ML estimates for materials that may not exist (not calculations)

1. tetragonal Zr$_3$MnRh$_2$ intermetallic [P4/mmm, tetragonal]: ML-r2SCAN maximum integrated spin magnetization within an atomic sphere 3.50 μ_B
2. hexagonal Gd$_2$Ni$_2$Te (gadolinium nickel telluride) [P-6m2, hexagonal]: ML-r2SCAN+rVV10 √⟨v_F²⟩ 2.74 ×10⁵ m/s
3. monoclinic Nb$_2$V$_3$Cu$_2$O$_{11}$ (niobium vanadium copper oxide) [P2$_1$/c, monoclinic]: ML-r2SCAN+U normalized volume derivative of the magnetic moment, (V/M)(dM/dV) 0.29
4. TaNi2N [Pnma]: ML-r2SCAN lightness in the CIE L*a*b* color space 75.5
5. Sr2LaRhSe6 [Pc]: ML-r2SCAN+U hydrostatic bulk modulus 52 GPa
6. hexagonal RbZnAs (rubidium zinc arsenide) [P-6m2, hexagonal], at 300 K: ML-r2SCAN+rVV10 lattice thermal conductivity along [001] 1.40 W m-1 K-1
7. orthorhombic LiBe$_4$P$_3$ (lithium beryllium phosphide) [Cmcm, orthorhombic], phosphorus self-interstitial (P$_{i}$): ML-r2SCAN with HSE06 band edges (remark: further charges may be stable) transition level ε(0/+1) measured down from the CBM 0.90 eV
8. rhombohedral Si$_2$O$_7$ [R-3m, rhombohedral]: ML-HSE06 refractive index (RI) 1.465
9. AgInO(SO4) [C2/c]: ML-r2SCAN shifted to the HSE06 gap refractive index in the long-wavelength limit 1.76
10. monoclinic TaSe$_7$Ni$_8$N$_8$ [Pm, monoclinic]: ML-r2SCAN absolute DOS spin polarization at E$_F$ 3.3 %
11. Sc2OS2 [P4/nmm]: ML-r2SCAN shifted to the HSE06 gap + spin-orbit coupling index of refraction at 589 nm 3.05
12. monoclinic dibismuth trimolybdenum dodecaoxide [P2$_1$/c, monoclinic]: ML-r2SCAN+rVV10 shifted to the HSE06 gap refractive index in the long-wavelength limit 2.30